Predictions of a model fitted to DFT (not first-principles results):

Ga1 Ni2 Ti1 [#194] | ML-r2SCAN | V/N 13 Å³/atom
ErAlCo3PdPt6 [R3m] | ML-r2SCAN | V/N 15 Å³/atom
C7H6N4NiS2 [#14] | ML-r²SCAN+rVV10 | V/N 12 Å³/atom
Br1 Cl3 H2 Y2 [#156] | ML-r²SCAN+rVV10 | V/N 20 Å³/atom